Predictions of a model fitted to DFT for known or invented materials (not first-principles results):

[ML-r²SCAN+rVV10] BeGaAlTeSe3 [P1]: largest phonon DOS gap = 111 cm⁻¹
[ML-r²SCAN+rVV10] SiC2N6H12F6 [C2/m]: largest phonon DOS gap = 1473 cm⁻¹
[ML-r²SCAN] Ca2TiSn2O8 [C2/m]: largest phonon DOS gap = 0 cm⁻¹
[ML-r²SCAN] VCu3Si8 [I41/a]: largest phonon DOS gap = 15 cm⁻¹
[ML-r²SCAN] BiScRhO6 [P-31c]: largest phonon DOS gap = 37 cm⁻¹
[ML-r²SCAN] SrHI [P4/nmm]: largest phonon DOS gap = 560 cm⁻¹
[ML-r²SCAN] La2VO2Se2 [P-1]: largest phonon DOS gap = 30 cm⁻¹
[ML-r²SCAN] ScAlSiO5 [P-1]: largest phonon DOS gap = 75 cm⁻¹
[ML-r²SCAN] AgMgP2S6 [Fdd2]: largest phonon DOS gap = 77 cm⁻¹
[ML-r²SCAN] PtSnS [Pca21]: largest phonon DOS gap = 33 cm⁻¹
[ML-r²SCAN] Zr3SiAg6MoO10 [P2/m]: largest phonon DOS gap = 29 cm⁻¹
[ML-r²SCAN+rVV10] CeGaSb3PS10 [Cc]: largest phonon DOS gap = 87 cm⁻¹
[ML-r²SCAN] Al2Si2O7 [P21/c]: largest phonon DOS gap = 87 cm⁻¹
[ML-r²SCAN] ZrPtSi [F-43m]: largest phonon DOS gap = 45 cm⁻¹
[ML-r²SCAN] Sr3Cu2O6 [C2/c]: largest phonon DOS gap = 17 cm⁻¹
[ML-r²SCAN+U] Sr6FeTc4NiO18 [R-3m]: largest phonon DOS gap = 44 cm⁻¹
[ML-r²SCAN+U] BaFe7CuO11 [P2/c]: largest phonon DOS gap = 7 cm⁻¹
[ML-r²SCAN] BeAu2O4 [I41/amd]: largest phonon DOS gap = 96 cm⁻¹
[ML-r²SCAN] CaMgSn [P63mc]: largest phonon DOS gap = 12 cm⁻¹
[ML-r²SCAN+rVV10] Sr2SiTe2S2 [P21/m]: largest phonon DOS gap = 122 cm⁻¹
[ML-r²SCAN] KSrNbVO6 [Fddd]: largest phonon DOS gap = 96 cm⁻¹
[ML-r²SCAN+U] TiGeF6 [R-3]: largest phonon DOS gap = 72 cm⁻¹
[ML-r²SCAN] K3Bi3S2O4 [P21/c]: largest phonon DOS gap = 62 cm⁻¹
[ML-r²SCAN+rVV10] KRbNd2Sn2S8 [P21]: largest phonon DOS gap = 43 cm⁻¹
[ML-r²SCAN+rVV10] Zn2Cr2Ag2Te7 [I4/mmm]: largest phonon DOS gap = 15 cm⁻¹
[ML-r²SCAN] MoO3 [P21/c]: largest phonon DOS gap = 92 cm⁻¹
[ML-r²SCAN] YMn2Sn6 [C2]: largest phonon DOS gap = 4 cm⁻¹
[ML-r²SCAN+rVV10] Ba3Pr3Mg6Cu3Sb10 [P21/m]: largest phonon DOS gap = 21 cm⁻¹
[ML-r²SCAN] TbBi2O4Cl [P4/mmm]: largest phonon DOS gap = 0 cm⁻¹
[ML-r²SCAN+rVV10] Ca2CdHgTe2Se2 [C2]: largest phonon DOS gap = 13 cm⁻¹
[ML-r²SCAN] Ca2(AsS4)(SH) [P-1]: largest phonon DOS gap = 2225 cm⁻¹
[ML-r²SCAN] Ag6CrCO8 [I41/amd]: largest phonon DOS gap = 354 cm⁻¹